Surrogate-model predictions

ML-predicted HSE06 run on CaF2 (Fm-3m), 1NN complex of P substituting for F with the N interstitial finished: binding energy with pair and constituents neutral = 2.44 eV
surrogate HSE06 run on α-quartz SiO2 (P3221), S on O's site next to Se on O's site finished: binding energy (positive if they attract) (S_O(+1) + Se_O(+1) → S_O–Se_O(+2)) = 0.76 eV
surrogate HSE06 run on α-Al2O3, single Cd atom replacing Al as a nearest neighbour of Cu at an interstitial site finished: binding energy (positive if they attract) (Cd_Al(-1) + Cu_i(-1) → Cd_Al–Cu_i(-2)) = 0.24 eV
surrogate HSE06 run on wurtzite ZnO, Ti in place of one Zn atom paired with a H interstitial finished: binding energy at E_F = the valence band's top = -0.92 eV
ML-HSE06 run on tetragonal SrTiO3, single Ti vacancy and the Zn-on-Ti substitution on neighbouring sites finished: association energy for Zn_Ti(-2) + v_Ti(-4) → Zn_Ti–v_Ti(-6) = -0.44 eV
surrogate HSE06 run on HfZrO4 (Pc), F_i defect paired with Ga substituting for Hf at nearest-neighbour distance, an ordered alloy finished: binding energy with pair and constituents neutral = 1.23 eV
ML-HSE06 run on c-In2O3, complex of C substituting for O and a Fe interstitial finished: binding energy of the 0 complex = 1.06 eV
ML-HSE06 run on beta-Ga2O3 (C2/m), Re_Ga-Sn_Ga pair finished: complex binding energy, Re_Ga(+3) + Sn_Ga(+1) → Re_Ga–Sn_Ga(+4) = -1.1 eV
surrogate HSE06 run on 3C-SiC, single Sc atom replacing C directly beside substitutional N on the C site finished: binding energy (positive if they attract) (N_C(+1) + Sc_C(-1) → N_C–Sc_C(0)) = 0.87 eV
ML-estimated HSE06 run on zircon, ZrSiO4, V_Si defect and the Hf_Si substitutional defect side by side finished: binding energy of the pair in charge state 0 = 0.67 eV
surrogate HSE06 run on β-Si3N4, zirconium replacing a silicon atom beside an aluminum atom occupying a silicon site finished: binding energy for E_F pinned at the valence band's top = 0.07 eV
estimated HSE06 run on wurtzite BeO (P63mc), Y-on-Be substitution as a nearest neighbour of Ti at a site normally held by Be finished: energy gain upon Ti_Be(0) + Y_Be(+1) → Ti_Be–Y_Be(+1) = 0.49 eV
estimated HSE06 run on crystalline InGaZnO4, with Ga and Zn ordered in rows, substitutional Si on the Zn sublattice next to Ti on the In site finished: association energy for Si_Zn(+2) + Ti_In(+1) → Si_Zn–Ti_In(+3) = -0.47 eV
ML-HSE06 run on monoclinic HfO2, Lu on Hf's site next to interstitial Na finished: binding energy of the neutral pair = 5.35 eV
ML-estimated HSE06 run on zinc-blende InP (F-43m), As-on-P substitution directly beside the H_i defect finished: charge-conserving binding energy for As_P(0) + H_i(-1) → As_P–H_i(-1) = 0.22 eV
ML-HSE06 run on rutile TiO2 (P42/mnm), C substituting for Ti paired with Se substituting for O finished: energy gain upon C_Ti(-1) + Se_O(0) → C_Ti–Se_O(-1) = 0.99 eV
ML-HSE run on A-lanthanum oxide, defect pair of a vanadium interstitial and C at the O position finished: binding energy for C_O (q = +2) + vanadium_i (q = +3) → (C_O-vanadium_i) (q = +5) (> 0 is attractive) = 0.23 eV
ML-estimated HSE06 run on ceria (CeO2) (Fm-3m), H_i defect adjacent to N at a site normally held by O finished: energy released by the reaction N_O(-1) + H_i(+1) → N_O–H_i(0) = 1.01 eV
ML-predicted HSE06 run on wurtzite AlN (P63mc), O on N's site next to O on N's site finished: pair binding energy (O_N(+1) + O_N(+1) → O_N–O_N(+2)) = -0.59 eV
ML-predicted HSE06 run on periclase (MgO), Nb-on-Mg substitution in the first coordination shell of interstitial F finished: binding energy (attraction positive) for Nb_Mg(0) + F_i(-1) → Nb_Mg–F_i(-1) = 0.34 eV
ML-HSE06 run on zinc-blende GaAs, Cu_Ga-F_i complex finished: binding energy (positive if they attract) (Cu_Ga(-2) + F_i(-1) → Cu_Ga–F_i(-3)) = -0.59 eV
ML-predicted HSE06 run on zinc-blende CdTe, substitutional Cd on the Te site paired with the Se_Te substitutional defect at nearest-neighbour distance finished: binding energy evaluated at mid-gap = 0.17 eV
estimated HSE06 run on baddeleyite (ZrO2), Hf replacing a Zr atom beside a Ca_Zr substitution finished: reaction energy gain for Ca_Zr(-2) + Hf_Zr(0) → Ca_Zr–Hf_Zr(-2) = 0.02 eV
estimated HSE06 run on wurtzite GaN, Si_N substitutional defect with a single K interstitial as its nearest neighbour finished: complex binding energy for total charge +4 = -0.44 eV